Machine-learning estimates, not calculations

| crystal | functional | remark | work of separation [J/m²] |
|---|---|---|---|
| Pmmn Cu3Al(100) on Fm-3m Al(110) | surrogate r2SCAN+rVV10 | - | 2.37 |
| I4/mmm VNi3(112) on I4/mmm NbPd3(112) | surrogate r2SCAN+rVV10 | - | 4.37 |
| NiGe (001)/CoSi2 (110) stack | surrogate r2SCAN+rVV10 | - | 2.53 |
| Ti2AlC (0001)/SrAg5 (10-10) stack | surrogate r2SCAN+rVV10 | - | 2.82 |
| Pd4Se (001)/BaMg2P2 (0001) stack | surrogate r2SCAN+rVV10 | this method failed a lab check: work of separation | 2.58 |
| TaRu (110)/SmRh (111) stack | surrogate r2SCAN+rVV10 | - | 3.86 |
| PtCoO2 (0001)/Nb3Ge (111) stack | surrogate r2SCAN+rVV10 | - | 6 |
| Sb (0001)/rock salt-structured BaO (001) | surrogate r2SCAN+rVV10 | this method failed a lab check: a work of adhesion's change between two substrates | 0.37 |
| C2/m Nb6C5(11-1) on Im-3m Na(110) | surrogate r2SCAN+rVV10 | - | 1.4 |
| Mo2N (101)/Ca4Al6O13 (100) stack | surrogate r2SCAN+rVV10 | this method failed a lab check: work of separation | 1.17 |
| I41/a CaWO4(112) on Fm-3m CaF2(111) | surrogate r2SCAN+rVV10 | - | 0.93 |
| PdAs2 (110)/AlSb (110) stack | surrogate r2SCAN+rVV10 | this method failed a lab check: work of separation | 1.32 |
| Bi2GeTe4 (0001)/AlP (110) stack | surrogate r2SCAN+rVV10 | - | 0.31 |
| Fm-3m Ac(100) on Im-3m W(110) | surrogate r2SCAN+rVV10 | - | 2.8 |
| ThNi2 (10-10)/Ni3N (0001) stack | surrogate r2SCAN+rVV10 | - | 3.95 |
| Ti3InN (110)/Ca2Ta2O7 (110) stack | surrogate r2SCAN+rVV10 | this method failed a lab check: work of separation | 1.64 |
| PtIn2 (111)/YGe3 (001) stack | surrogate r2SCAN+rVV10 | - | 1.45 |
| V3B2 (100)/InGaN2 (100) [wurtzite (11-20)] stack | surrogate r2SCAN+rVV10 | this method failed a lab check: work of separation | 4.17 |
| NbGe2 (10-10)/AlGaAs2 (100) [zincblende (110)] stack | surrogate r2SCAN+rVV10 | this method failed a lab check: work of separation | 1.46 |
| I4/mmm ZrH2(112) on Pnma NiSi(011) | surrogate r2SCAN+rVV10 | - | 3.18 |
| Zr (0001)/PrB6 (111) stack | surrogate r2SCAN+rVV10 | - | 3.31 |
| tetragonal ZrO2 (100)/Li2S (111) stack | surrogate r2SCAN+rVV10 | - | 1.28 |
| rhombohedral BaTiO3 (11-20)/Bi2O2Se (103) stack | surrogate r2SCAN+rVV10 | - | 0.95 |
| Ti4O5 (100)/Ti2AlC (0001) stack | surrogate r2SCAN+rVV10 | - | 3.06 |
| P63/mmc WS2(0001) on Pnma YScO3(100) | surrogate r2SCAN+rVV10 | - | 0.38 |
| RuAl (110)/tetragonal GeO2 (110) stack | surrogate r2SCAN+rVV10 | this method failed a lab check: work of separation | 1.44 |
| Pnma ZrGe(001) on Immm Sr2PdO3(001) | surrogate r2SCAN+rVV10 | this method failed a lab check: work of separation | 1.73 |
| Nb2AlC (0001)/Mn2Au (110) stack | surrogate r2SCAN+rVV10 | - | 3.75 |
| triclinic HfZrO4 (001) [baddeleyite (001)]/Bi2O2Te (101) stack | surrogate r2SCAN+rVV10 | - | 1.23 |
| In (001)/hexagonal Co (10-11) stack | surrogate r2SCAN+rVV10 | - | 2.37 |
| Zr5Te4 (100)/ZrB12 (110) stack | surrogate r2SCAN+rVV10 | - | 1.83 |
| PbTi3O7 (100)/cubic ZnS (110) stack | surrogate r2SCAN+rVV10 | - | 0.82 |